These calculated values have been blurred a little, so none is exact.

What does approximate r2SCAN with HSE06 band edges give for the hole barrier height of a Zr$_{3}$Si$_{2}$ contact on Si(100), with N segregated at the interface (remark: this method failed its lab check)? about 0.87 eV.
Applied to the Al-vacancy pair (Al$_{Ge}$–V$_{O}$) in rutile GeO$_{2}$ (P4$_{2}$/mnm), approximate r2SCAN meta-GGA gives the metastable trap level E$_{t}$ − E$_{v}$ (0/+1) as about 1.4 eV.
Going by approximate r2SCAN+rVV10, the work of separation W$_{sep}$ for a film of Ga$_{3}$PO$_{7}$(11$\bar{2}$0) on AgCu$_{2}$PS$_{4}$(010) should be 0.6 J m-2.
For Ni-vacancy-assisted migration of Ni-site Cr in Ni, the 3D migration barrier expected from approximate r2SCAN meta-GGA is about 1.8 eV.
Approximate r2SCAN meta-GGA | Ag in Rh at 800 K | Gibbs energy of GB segregation | about -0.8 eV
For a Mo$_{x}$W$_{1-x}$Te$_{2}$ (x = 0.5)/WSSe van der Waals heterostructure (remark: this method failed a lab check: barrier for holes), the valence band step from the top layer to the bottom layer at the approximate r2SCAN+rVV10 with HSE06 band edges level of theory is about -0.15 eV.
Method: approximate r2SCAN meta-GGA; property: trap level E$_{t}$ − E$_{v}$ (−2/−1); structure: P on Ge's site next to a vacancy of Si in zinc-blende SiGe (F-43m, an ordered alloy); value: 0.5 eV.
Applied to the Ta-Zr pair (Ta$_{Hf}$–Zr$_{Hf}$) in HfO$_{2}$ (Pca2$_{1}$) (remark: some electrons of Ta_Hf(-3) may be the host's own), approximate HSE06 hybrid DFT gives the E$_{b}$ for (Ta$_{Hf}$-Zr$_{Hf}$)$^{-3}$ formed from Ta$_{Hf}^{-3}$ + Zr$_{Hf}^{0}$ (positive = bound) as about 0.28 eV.
In the case of interstitial Na diffusion in monoclinic ZrO$_{2}$ (q = +1), the ($\bar{1}$ 0 2) in-plane migration barrier from approximate r2SCAN meta-GGA is 2.77 eV.
In the approximate r2SCAN+rVV10 description of Pnma TlAgTe(101) on I4/mmm OsAl2(101), the work of separation W$_{sep}$ is 2.08 J m-2.
Approximate r2SCAN+rVV10 with HSE06 band edges predicts the valence band step from the top layer to the bottom layer for Bi2Te3 on MoSi2N4 (remark: this method failed a lab check: barrier for holes) to be about 0.0 eV.
